Estimates, from a fitted model

# ML-estimated band gap [eV]; ML-estimated Debye temperature θ_D [kelvin]
YRh0.1V0.9O4 | 3.1, 469
BaLi2SiS4 | 4.2, 315
SmCu3LiSe4 | 1.5, 238
Eu3Nd2S7 | 1.6, 263
Ag5Li6Al11O22 | 4.0, 566
AgRb2Br2Cl | 3.6, 146
AlZn2NaTe4 | 2.3, 178
K0.99Cs0.01Ti2F7 | 6.2, 412
Sn2CdNa2S6 | 2.6, 197
MnCo0.8Fe1.2O4 (#227) | 1.5, 502
Pb0.96Ag0.04Se | 0.27, 163
InP0.9Sb0.1 | 1.1, 286
BaNaYb4.96Dy0.04O9 | 4.1, 370
RbSnCl2Br0.92I0.08 | 2.7, 149
GaAs2 | 0.9, 284
Ba2Y0.92La0.08NbO6 | 3.9, 445
Co2Sr3Na18Ge3S20 | 2.2, 287
Ti0.4Te0.6KSe2 | 1.3, 176
AuZnSe4 | 1.1, 201
TaRbSi2O7 | 5.4, 430
TaNaI2O8 | 3.9, 269
Mg0.9Cd0.1Te | 3.1, 191
AgV4Mn3O12 | 1.0, 520
Ba0.03Ca0.97F2 | 11.3, 494